Hf3O3N2 in Cm; ML-r2SCAN meta-GGA; K$_{0}$ 197 GPa
Ni(100)/single-layer BiOI; ML-r2SCAN+rVV10; unrelaxed work of separation W$_{sep}$ 0.9 J m⁻²
Y$_{2}$ScSn$_{2}$ in P4/mbm; ML-r2SCAN meta-GGA; K$_{0}$ 71 GPa
a-ZrO$_{2}$/PtSi$_{3}$ interface; ML-r2SCAN meta-GGA (remark: a learned potential made the glass); unrelaxed work of separation 2.3 J m⁻²
Y$_{3}$Ni$_{2}$Cu$_{9}$ in Immm, (323)-oriented surface; ML-RPBE; E$_{ads}$ of CH$_{3}$ (RPBE) 0.5 eV
Ge/AlAs$_{1-x}$P$_{x}$ (x = 0.875) heterojunction, (001) orientation, at the in-plane lattice constant of Si$_{0.0625}$Ge$_{0.9375}$; ML-HSE06 with spin–orbit coupling (remark: this method failed a lab check); valence band offset of Ge with respect to AlAs$_{0.125}$P$_{0.875}$ 1.4 eV
Mg$_{3}$CaGa$_{8}$S$_{16}$ in P-4m2, (110)-oriented surface; ML-r2SCAN meta-GGA; IP 6.1 eV
R-3m Ti5Al2C3(0001) on Pnnm FeAs2(101); ML-r2SCAN+rVV10 with HSE06 band edges (remark: this method failed a lab check); n-type SBH 0.7 eV
K3Sc3PoSe5 in P21/m, K on Se's site; ML-DD-RSH-CAM (remark: further charges may be stable); trap level E$_{t}$ − E$_{v}$ (0/-) 1.5 eV
Ca2AuP in P21/m, (011) surface; ML-r2SCAN meta-GGA; E$_{surf}$ 0.7 J m⁻²
InZr2SiN5 in P21/c; ML-r2SCAN meta-GGA; formation energy from the elements -1.2 eV/atom
Ba$_{2}$PdPtAu in P2$_{1}$/m; ML-r2SCAN meta-GGA; formation energy from the elements -0.7 eV/atom
glassy Co$_{64}$B$_{32}$C$_{4}$ (at.%); ML-r2SCAN meta-GGA (remark: a learned potential made the glass); E$_{form}$ 0.0 eV/atom
Eu2SrO4 in C2/m; ML-HSE06 hybrid DFT; estimated band gap 3.3 eV
solid solution of sulfur in ruthenium at a temperature of 850 K; ML-r2SCAN meta-GGA; grain boundary segregation free energy -1.6 eV
Ca3Y3Mg3Mn2Ag20 in P-31m; ML-PBEsol with spin–orbit coupling; resistivity ρ at 300 K 30 μΩ cm
La$_{2}$NbP$_{2}$O in Cc; ML-r2SCAN meta-GGA; formation energy from the elements -2.0 eV/atom
CaRh4In in F-43m; ML-r2SCAN meta-GGA; ħω_p 4.4 eV
SnSb$_{3}$PO$_{10}$ in Pnna; ML-r2SCAN meta-GGA; formation energy from the elements -1.7 eV/atom
KSSe3 in C2/m; ML-HSE06 hybrid DFT; estimated band gap 1.6 eV
potassium selenocyanate in P2$_{1}$/c, migration of the Se interstitial, ion charge: 2, path: the easiest; ML-HSE06 on a learned potential's paths; migration barrier E$_{m}$ 0.4 eV
CaY$_{2}$Al$_{2}$TeO$_{8}$ in P1; ML-HSE06 hybrid DFT; estimated band gap 2.9 eV
GdMg3N3 in P63/mmc, (20-21) surface, from the bulk band edges; ML-r2SCAN meta-GGA; IP 3.5 eV
RbF(100)/Zr$_{3}$GeO$_{8}$(001); ML-r2SCAN+rVV10 (remark: this method failed a lab check); work of separation 0.6 J m⁻²